Estimates for ideal, clean interfaces

According to estimated r2SCAN+rVV10, cubic KCl (100) on tetragonal Cu2HgSiTe4 (110) has a work of separation of 0.3 J/m².